Machine-learning estimates, not calculations

formula	method	remark	result
P63/mmc ZrNi3(10-10) on R-3m RbSmS2(0001)	ML-predicted r2SCAN+rVV10	this method failed a lab check: work of separation	separation work 0.42 J m⁻²
P213 CoSi(100) on Pm-3m TiRu(110)	ML-predicted r2SCAN+rVV10	-	separation work 4.45 J m⁻²
TiB(001) (Pnma)/FeAl₃Si₂(001) (Pbcn)	ML-predicted r2SCAN+rVV10	-	separation work 4.24 J m⁻²
Ni(001) on N-ended TaN(10−12) (tungsten carbide structure)	ML-predicted r2SCAN+rVV10	this method has passed no lab check, and failed one on pairs that react	ideal work of separation (W_sep) 3.1 J m⁻²
InNbO₄(010) (P2/c)/FeAs₂(010) (Pnnm)	ML-predicted r2SCAN+rVV10	-	separation work 0.75 J m⁻²
Co₂Si(100) (Pnma)/Cu(100) (Fm3̄m)	ML-predicted r2SCAN+rVV10	-	separation work 3.74 J m⁻²
Pnma SrY2O4(001) on Pmc21 ScAlN2(010) [wurtzite (10-10)]	ML-predicted r2SCAN+rVV10	-	separation work 2.1 J m⁻²
TbTe(100) (Fm3̄m)/CaBr₂(010) (Pnnm)	ML-predicted r2SCAN+rVV10	this method failed a lab check: work of separation	separation work 0.43 J m⁻²
ScGe₂(010) (Cmcm)/TbMg(110) (Pm3̄m)	ML-predicted r2SCAN+rVV10	-	separation work 2.27 J m⁻²
C2/c Pd5B2(201) on P63/mmc Na3As(0001)	ML-predicted r2SCAN+rVV10	this method failed a lab check: work of separation	separation work 1.49 J m⁻²
P4/mbm Nb3B2(110) on Immm Na2PtO2(010)	ML-predicted r2SCAN+rVV10	this method failed a lab check: work of separation	separation work 2.11 J m⁻²
AlB₂(101̄1) (P6/mmm)/GaSb(100) (F4̄3m)	ML-predicted r2SCAN+rVV10	this method failed a lab check: work of separation	separation work 1.23 J m⁻²